Estimated by a model fitted to DFT

InGaZnO4 (space group P2/m), nearest-neighbor pair of gallium at a zinc site and a beryllium atom occupying an indium site, an ordered alloy; estimated HSE06; association energy for Be_In(-1) + Ga_Zn(+1) → Be_In–Ga_Zn(0) 0.45 eV
α-quartz SiO2 (space group P3221), vacant O site beside Se replacing an O atom; surrogate HSE06; neutral binding energy 0.64 eV
rutile GeO2, Al on Ge's site next to interstitial Ni; ML-predicted HSE06; pair binding energy (Al_Ge(-1) + Ni_i(+1) → Al_Ge–Ni_i(0)) 0.61 eV
zinc-blende GaSb, La(i)(+3); estimated HSE06; energy barrier for diffusion (excluding formation) 1.4 eV
3C-SiC, arsenic substituting for carbon paired with a P_Si substitution; ML-predicted HSE06; pair binding energy for a Fermi level at mid-gap -0.46 eV
α-SnO, nearest-neighbor pair of S on the O site and a K_Sn substitution; estimated HSE06; defect-pair binding energy for K_Sn(-1) + S_O(0) + 2 h⁺ → K_Sn–S_O(+1) 0.61 eV
C (space group Fd-3m), interstitial Ni immediately neighbouring a single As atom replacing C; ML-estimated HSE06 (remark: shallow levels aren't counted); ε(0/-1) above the valence band maximum 4.64 eV
Hf0.5Zr0.5O2 in hafnia's polar orthorhombic form, with Hf and Zr in alternate (001) planes, N on the O sublattice immediately neighbouring one Ca atom in place of a host Zr atom; surrogate HSE06; binding energy at E_F = the conduction band's bottom -0.63 eV
monoclinic HfO2 (space group P21/c), one Lu atom in place of a host Hf atom with Fe at an interstitial site as its nearest neighbour; ML-HSE06 (remark: shallow levels aren't counted); ε(+3/+2) referenced to the valence band edge 1.02 eV
cubic GaAs, substitutional selenium on the arsenic sublattice paired with interstitial lithium; ML-HSE06; fixed-charge binding energy for Se_As(+1) + Li_i(+1) + 2 e⁻ → Se_As–Li_i(0) -0.12 eV
diamond cubic Si, nearest-neighbour pair of an extra Mn atom between lattice sites and an interstitial Cu atom; ML-predicted HSE06 (remark: shallow levels aren't counted); location of ε(+2/+1) above the valence band edge 0.52 eV
monoclinic ZrO2, O-site I with an adjacent O vacancy, q = +3; surrogate HSE06; kinetic barrier to long-range diffusion 2.48 eV
anatase TiO2, nearest-neighbour pair of substitutional Sc on the Ti site and the N_i defect; ML-predicted HSE06; binding energy (attraction positive) for Sc_Ti(-1) + N_i(+2) → Sc_Ti–N_i(+1) 0.4 eV
rutile SnO2, C on Sn's site next to P on Sn's site; ML-HSE06 (remark: shallow levels aren't counted); +2/+1 charge-state transition energy above the VBM 0.58 eV
C-type Sc2O3, nearest-neighbor pair of a Cl atom at an interstitial site and Ga on the Sc site; ML-HSE06 (remark: shallow levels aren't counted); position of the +2/+1 level above the VBM 0.51 eV
zinc-blende ZnS, Ga_i carrying total charge +1; surrogate r2SCAN; migration barrier 1.01 eV
α-Al2O3, Cu interstitial directly beside Cu at an interstitial site; ML-predicted HSE06; binding energy (positive if they attract) (Fermi level at the conduction band's bottom) 0.74 eV
zinc-blende SiGe (space group F-43m), Sn-on-Ge substitution with one O atom in place of a host Ge atom as its nearest neighbour, an ordered alloy; ML-estimated HSE06; stabilization energy of the pair in O_Ge(-2) + Sn_Ge(0) → O_Ge–Sn_Ge(-2) 0.43 eV
wurtzite BeO, substitutional W on the Be sublattice next to an extra, interstitial F atom; estimated HSE06; binding energy (positive if they attract) (W_Be(-2) + F_i(-3) → W_Be–F_i(-5)) 0.55 eV
β-Si3N4 (space group P63/m), germanium in place of one silicon atom next to a Ta_Si substitution; ML-estimated HSE06; binding energy of the neutral pair 0.07 eV
HfSiO4 (space group I41/amd), one Zr atom in place of a host Hf atom immediately neighbouring the S-on-O substitution; estimated HSE06 (remark: shallow levels aren't counted); energy of the +2/0 transition above the valence band top 1.64 eV
β-Ga2O3, germanium replacing a gallium atom next to an extra, interstitial gallium atom; ML-predicted HSE06; pair binding energy (Ge_Ga(+1) + Ga_i(+3) → Ge_Ga–Ga_i(+4)) -1.07 eV
MgO, interstitial Cu atoms in charge state +2, rock-salt; ML-predicted HSE06; rate-limiting migration barrier 0.69 eV
wurtzite ZnO (space group P63mc), C at a site normally held by O with the Ni_i defect as its nearest neighbour; surrogate HSE06; complex binding energy with E_F at the conduction band's bottom 1.27 eV